Surrogate-model predictions

According to surrogate hybrid DFT (HSE06), a P-for-Hf substitution paired with a vanadium interstitial in monoclinic HfO2 (remark: shallow levels aren't counted) has an ε(3+/2+) − E_v of 2.76 eV.